Machine-learning estimates, not calculations

[ML-predicted r2SCAN+rVV10] P6/mmm NdGa2(10-11) on P63/mmc Re(10-11): work of separation = 3.68 J/m²